ML-r2SCAN gives rhombohedral Y3Ta2C5 (R-3m, #166) an electrical resistivity at 300 K of 49 μΩ-cm.
ML-r2SCAN gives Sc2AsS (R-3m) an electrical resistivity at 300 K of 18.7 μΩ-cm.
ML-PBEsol gives tetragonal ScNi2Mo3 (I4/mmm, #139) an electrical resistivity at 300 K of 34.9 μΩ-cm.
ML-r2SCAN predicts that tetragonal Zr4VN4 (I4/m, #87) has an electrical resistivity at 300 K of 46.1 μΩ-cm.
ML-r2SCAN predicts that hexagonal Ti2AuN (P63/mmc, #194) has an electrical resistivity at 300 K of 27.2 μΩ-cm.
ML-r2SCAN gives orthorhombic Ti2Ge3Si (C2221, #20) an electrical resistivity at 300 K of 14.3 μΩ-cm.
ML-r2SCAN predicts that RbAg2Au3 (Cmmm) has an electrical resistivity at 300 K of 11.4 μΩ-cm.
ML-r2SCAN gives orthorhombic Sr3Ir8B6 (Fmmm, #69) an electrical resistivity at 300 K of 28.8 μΩ-cm.